Machine-learning estimates, not calculations

Within estimated r2SCAN+rVV10, Ti2AlC(0001) (P63/mmc) on LaMg3(111) (Fm-3m) is found to have an ideal work of separation (W_sep) of 2.52 J/m².

Within estimated r2SCAN+rVV10, Ti2O(01-11) (P-3m1) on Co3O4(100) (Fd-3m) (remark: this method failed a lab check: work of separation) is found to have an ideal work of separation (W_sep) of 5.34 J/m².

Within estimated r2SCAN+rVV10, SrO(100) (Fm-3m) on InBr(010) (Cmcm) is found to have an ideal work of separation (W_sep) of 0.41 J/m².

Within estimated r2SCAN+rVV10, GdSb(100) (Fm-3m) on CuS(0001) (P63/mmc) is found to have an ideal work of separation (W_sep) of 1.73 J/m².

Within estimated r2SCAN+rVV10, LiPb(11-20) (R-3m) on PtCoO2(0001) (R-3m) is found to have an ideal work of separation (W_sep) of 3.68 J/m².

Within estimated r2SCAN+rVV10, Pnma Cr3C2(100) on Pm-3m ZrIr3(110) is found to have an ideal work of separation (W_sep) of 5.53 J/m².

Cu6Sn5(001) (C2/c) on IrGe(011) (Pnma) was studied in estimated r2SCAN+rVV10, where its ideal work of separation (W_sep) equals 2.35 J/m².

Within estimated r2SCAN+rVV10, SrTiN2(001) (P4/nmm) on Ca4Al6O13(100) (I-43m) is found to have an ideal work of separation (W_sep) of 1.39 J/m².

NaTaO3(120) covered by Cu(001) was studied in estimated r2SCAN+rVV10 (remark: this method failed a lab check: a work of adhesion's change between two substrates), where its separation work equals 0.61 J/m².

Within estimated r2SCAN+rVV10, Pm-3m NiAl(110) on R3m InSe(0001) (remark: this method failed a lab check: work of separation) is found to have an ideal work of separation (W_sep) of 0.35 J/m².

Ti3Al(0001) (P63/mmc) on Al(100) (Fm-3m) was studied in estimated r2SCAN+rVV10, where its ideal work of separation (W_sep) equals 3.45 J/m².

Within estimated r2SCAN+rVV10, NbB(010) covered by Ag(111) (remark: this method has passed no lab check, and failed one on pairs that react) is found to have a separation work of 2.85 J/m².

Within estimated r2SCAN+rVV10, K2PdCl6(111) (Fm-3m) on CdCl2(0001) (R-3m) is found to have an ideal work of separation (W_sep) of 0.21 J/m².

Pmmn Cu3Sn(100) on Fm-3m K2SiF6(111) was studied in estimated r2SCAN+rVV10 (remark: this method failed a lab check: work of separation), where its ideal work of separation (W_sep) equals 0.24 J/m².

Within estimated r2SCAN+rVV10, NbN(100) (Fm-3m) on CsBr(100) (Pm-3m) (remark: this method failed a lab check: work of separation) is found to have an ideal work of separation (W_sep) of 0.49 J/m².

Nb3Se4(10-10) (P63/m) on TiSi2(010) (Cmcm) was studied in estimated r2SCAN+rVV10, where its ideal work of separation (W_sep) equals 1.76 J/m².

Pt-terminated PtCoO2(0001) covered by AgMg(110) was studied in estimated r2SCAN+rVV10 (remark: this method has passed no lab check, and failed one on pairs that react), where its separation work equals 4.3 J/m².

Within estimated r2SCAN+rVV10, Ni3N(0001) (P6322) on CoPt(001) (P4/mmm) is found to have an ideal work of separation (W_sep) of 4.42 J/m².

P4/mbm Nb3Si2(100) on I4/mmm HfH2(101) was studied in estimated r2SCAN+rVV10, where its ideal work of separation (W_sep) equals 2.84 J/m².

ZnAl2O4(100) (Fd-3m) on SiGe(110) (F-43m) was studied in estimated r2SCAN+rVV10, where its ideal work of separation (W_sep) equals 2.26 J/m².

LaRu2(110) (Fd-3m) on AlP(110) (F-43m) was studied in estimated r2SCAN+rVV10 (remark: this method failed a lab check: work of separation), where its ideal work of separation (W_sep) equals 2.55 J/m².

MgAu(110) (Pm-3m) on Sb2S3(100) (Pnma) was studied in estimated r2SCAN+rVV10 (remark: this method failed a lab check: work of separation), where its ideal work of separation (W_sep) equals 0.68 J/m².

ScSb(100) (Fm-3m) on CaCl2(100) (Pnnm) was studied in estimated r2SCAN+rVV10 (remark: this method failed a lab check: work of separation), where its ideal work of separation (W_sep) equals 0.5 J/m².

Within estimated r2SCAN+rVV10, I-43m Pd16S7(110) on Fm-3m Mg2Ge(110) (remark: this method failed a lab check: work of separation) is found to have an ideal work of separation (W_sep) of 2.61 J/m².